# Neural-network predictions for real and hypothetical materials

When SrAgBiSe3 (P21/m, monoclinic) is calculated with ML-r²SCAN+rVV10 and r²SCAN, the polaron binding energy for electrons is 28 meV.
We ran ML-r²SCAN+rVV10 and r²SCAN on Ba8ZnCd3O12 (I41cd) and found that its polaron binding energy for electrons is 114 meV.
We ran ML-r²SCAN+rVV10 and r²SCAN on WMo2Se2S4 (P3m1, trigonal) and found that its polaron binding energy for electrons is 0 meV.
When MgFeON (Pmc21) is calculated with ML-r2SCAN, the polaron binding energy for electrons is 149 meV.
We ran ML-r2SCAN on Al2TeSe4 (I4/m) and found that its polaron binding energy for electrons is 37 meV.
When Gd(OH)3 (P63/m, hexagonal) is calculated with ML-r2SCAN, the polaron binding energy for electrons is 186 meV.
When Sb2BaPtO6 (Ibam, orthorhombic) is calculated with ML-r2SCAN, the polaron binding energy for electrons is 117 meV.
When Ba4Ca(GeN2)4F2 (P21/c, monoclinic) is calculated with ML-r2SCAN, the polaron binding energy for electrons is 85 meV.
When Pb2As2Se5 (P-3m1, trigonal) is calculated with ML-r²SCAN+rVV10 and r²SCAN, the polaron binding energy for electrons is 10 meV.
We ran ML-r2SCAN on Sn2SmAl3O8 (Pn-3m, cubic) and found that its polaron binding energy for electrons is 154 meV.
We ran ML-r2SCAN on CuGaOS (I212121, orthorhombic) and found that its polaron binding energy for electrons is 24 meV.
We ran ML-r2SCAN on Sm6Se2SO6 (P-3m1, trigonal) and found that its polaron binding energy for electrons is 90 meV.
We ran ML-r2SCAN on TbTaO4 (I41/amd, tetragonal) and found that its polaron binding energy for electrons is 170 meV.
We ran ML-r2SCAN on Sc6H2Se3O3F4 (R-3m, rhombohedral) and found that its polaron binding energy for electrons is 169 meV.
When SnSi3S4 (Pm, monoclinic) is calculated with ML-r²SCAN+rVV10 and r²SCAN, the polaron binding energy for electrons is 21 meV.
When Ba2YAlS5 (Cmc21, orthorhombic) is calculated with ML-r²SCAN+rVV10 and r²SCAN, the polaron binding energy for electrons is 60 meV.